Estimates, from a fitted model

# ML-estimated E_g [eV]; ML-estimated bulk modulus K [GPa]; ML-estimated melting point [K]
monoclinic KPPbSe<sub>4</sub> (P2<sub>1</sub>/m), 1.90 19 850
Br<sub>0.5</sub>Cl<sub>0.5</sub>OYb, 3.54 48 1600
rhombohedral LiNdTe<sub>2</sub> (R-3m), 1.68 33 1500
NaAgZnS<sub>2</sub>, 2.41 45 1100
Sb2Se2.66S0.34, 1.18 30 820
tetragonal Cd<sub>12</sub>Ge<sub>17</sub>O<sub>58</sub>Sc<sub>8</sub> (P-4), 4.19 140 1700
Ag<sub>2</sub>GeSe<sub>1.7</sub>O<sub>1.3</sub>, 1.54 43 860
Sb2Te2.14Se0.86, 0.31 42 890
Sn0.1Te0.15Pb0.85Se0.9, 0.23 46 1100
SmB0.8Ga0.2S3, 2.56 63 1300
YRbHgS3, 3.13 37 1300
AuSiS<sub>3</sub>, 2.07 19 860
Ti<sub>0.15</sub>Hf<sub>0.85</sub>O<sub>2</sub>, 3.85 180 2300
HfGeS<sub>6</sub>, 2.26 30 1200
trigonal Cs<sub>3</sub>Sb<sub>2</sub>Br<sub>3.6</sub>I<sub>5.4</sub> (P-3m1), 2.15 13 880
R-3m Te2Ge2Sb2S3, 0.90 42 850
tetragonal Ca<sub>2</sub>Mg<sub>0.6</sub>Zn<sub>0.4</sub>N<sub>2</sub> (I4/mmm), 1.94 80 1600
CeDyO<sub>3</sub>, 2.83 140 2500
EuAg<sub>2</sub>SnSe<sub>4</sub>, 1.53 39 1100
HfTl<sub>2</sub>SnSe<sub>4</sub>, 0.91 34 1100
C2/c Y0.95Sm0.05NbSe4, 0.98 59 1500
trigonal Bi<sub>1.52</sub>Br<sub>9</sub>Cs<sub>3</sub>Sb<sub>0.48</sub> (P-3m1), 2.49 13 950
InCu<sub>2</sub>Cl<sub>3</sub>, 2.34 28 640
hexagonal K<sub>3</sub>Ta<sub>3</sub>(AlS<sub>6</sub>)<sub>2</sub> (P-62m), 2.08 29 1200